Calculated results with some random noise added

monoclinic ZrO2 (P21/c), C on O's site next to a vacancy of O; approximate HSE (remark: C_O–v_O(+8) is lower with its parts further apart; the host may rearrange around C_O–v_O(+8); C_O–v_O(+8) may not be converged; C_O–v_O(+6) may not be converged); (+8/+6) defect level above the top of the valence band: 1.35 eV